compound & method & interfacial dipole shift [eV] \\
\hline
CoPt(001) on MgSiAs$_{2}$(110) & ML-r2SCAN+rVV10 & 0.24 \\
ZrS$_{2}$(0001) on tetragonal ZrO$_{2}$(100) & ML-r2SCAN+rVV10 & -0.15 \\
Cr$_{2}$AlC(0001) on Bi$_{2}$OS$_{2}$(001) & ML-r2SCAN+rVV10 & 0.51 \\
cubic GeTe(100) on RbLaO$_{2}$(0001) & ML-r2SCAN+rVV10 & 2.49 \\
K$_{2}$SnCl$_{6}$(111) on AlNbO$_{4}$(001) & ML-r2SCAN+rVV10 & -0.69 \\
rhombohedral InSe(0001) on SrTiO$_{3}$(100) & ML-r2SCAN+rVV10 & -0.15 \\
ThSe$_{2}$(001) on TiO$_{2}$(100) (P4$_{2}$/mnm), fit 2 & ML-r2SCAN+rVV10 & -0.54 \\
Rh$_{2}$P(110) on YScO$_{3}$(100) & ML-r2SCAN+rVV10 & 1.01 \\
CaZrO$_{3}$(001) on Ba$_{3}$As$_{14}$(010) & ML-r2SCAN+rVV10 & -0.88 \\
Pnma TiB(001) on I-42d CdSnP2(101), fit 3 & ML-r2SCAN+rVV10 & -0.70 \\
InN(11-20) on RuTe$_{2}$(110) & ML-r2SCAN+rVV10 & 0.09 \\
rhombohedral GeTe(11-20) on FeP$_{2}$(010) & ML-r2SCAN+rVV10 & -0.50 \\
Ni$_{3}$P(110) on SrO(100) & ML-r2SCAN+rVV10 & 2.78 \\
Cu$_{3}$Au(100) on MgTe$_{2}$O$_{5}$(110), fit 2 & ML-r2SCAN+rVV10 & -0.04 \\
GeSe(100) on InAs(110) & ML-r2SCAN+rVV10 & -0.10 \\
I-42d CdSnAs2(110) on P-4m2 InGaP2(100) [zincblende (110)] & ML-r2SCAN+rVV10 & -0.17 \\
P63/mmc AuSn(10-10) on Ia-3 Sc2O3(110) & ML-r2SCAN+rVV10 & 1.47 \\
Fm-3m YH2(111) on P3121 GeO2(10-10), fit 2 & ML-r2SCAN+rVV10 & -2.45 \\
tetragonal ZrO$_{2}$(001) on Cs$_{2}$HgO$_{2}$(001) & ML-r2SCAN+rVV10 & 0.92 \\
Mg(0001) on AgCu$_{2}$PS$_{4}$(010) & ML-r2SCAN+rVV10 & -0.74 \\
Ir(110) on Ca$_{2}$Al$_{2}$O$_{5}$(110) & ML-r2SCAN+rVV10 & 2.07 \\
F-43m GaAs(110) on Pmn21 AgCd2GaS4(100) & ML-r2SCAN+rVV10 & -0.29 \\
SrO(100) on rhombohedral MoS$_{2}$(0001) & ML-r2SCAN+rVV10 & -0.86 \\
Pnma Ca2Si(100) on Cmcm YBO3(100) & ML-r2SCAN+rVV10 & 0.43 \\